ML-DFT (r2SCAN) gives IrTeBr2 (space group C2/m) a predicted bandgap energy of 1.06 eV. ML-DFT (r2SCAN) gives Mg₃Ir₃Al (space group Cmmm) a predicted bandgap energy of 0.00 eV. ML-DFT (r2SCAN) gives Mn₂SbTe₂ (space group R3) a predicted bandgap energy of 0.07 eV. ML-r2SCAN+rVV10 predicts that Ta3H2 (space group Cccm) has a predicted bandgap energy of 0.00 eV. ML-DFT (r2SCAN) gives Ca₂Ti₄V₂AgPd₄ (space group Immm) a predicted bandgap energy of 0.00 eV. ML-DFT (r2SCAN) gives Cu2MgIn2S5 (space group Cm) a predicted bandgap energy of 0.46 eV. ML-r2SCAN+U predicts that Ca₂Ta₂InO₈ (space group C2/c) has a predicted bandgap energy of 1.63 eV. ML-r2SCAN+rVV10 predicts that InGa₃SiTe₆Se₂ (space group R3̄) has a predicted bandgap energy of 1.23 eV.